Values estimated by a neural network for materials that may not exist (not simulated directly).

an ML model of a dielectric-dependent hybrid+SOC predicts that the interface of β-Al₀.₅In₀.₂₅Ga₁.₂₅O₃ with β-Ga₁.₂₅Al₀.₇₅O₃, strained to β-Al₁.₂₅In₀.₅Ga₀.₂₅O₃ (010) (remark: this method failed a lab check) has a hole barrier from the first layer into the second of 0.1 eV.
an ML model of a dielectric-dependent hybrid+SOC gives β-Al1.25Ga0.75O3/β-Al0.75In0.25GaO3 on β-Al0.5Ga1.5O3(−201) (remark: this method failed a lab check) a hole barrier from the first layer into the second of -0.4 eV.
an ML model of a dielectric-dependent hybrid+SOC gives the interface of Sr₀.₅Ba₀.₅ZrO₃ with KNbO₃, strained to NdScO₃ (001) (remark: this method failed a lab check) a hole barrier from the first layer into the second of -0.5 eV.
an ML model of a dielectric-dependent hybrid+SOC predicts that the interface of β-Ga₁.₂₅Al₀.₇₅O₃ with β-Ga₀.₅Al₁.₅O₃, strained to β-Ga₂O₃ (010) (remark: this method failed a lab check) has a hole barrier from the first layer into the second of 0.2 eV.